Estimates for ideal, clean interfaces

P4/mmm FePt(001) on R-3c AlF3(11-20) by ML-estimated r2SCAN+rVV10 (remark: this method failed a lab check: work of separation) => ideal work of separation 0.7 J/m^2
SrTiO3(100)/NaYS2(10-14) by ML-estimated r2SCAN+rVV10 => ideal work of separation 1.8 J/m^2
NbRu(111)/Ni3N(11-21) by ML-estimated r2SCAN+rVV10 => ideal work of separation 4.3 J/m^2
FeAl6(001)/V3B2(100) by ML-estimated r2SCAN+rVV10 => ideal work of separation 4.1 J/m^2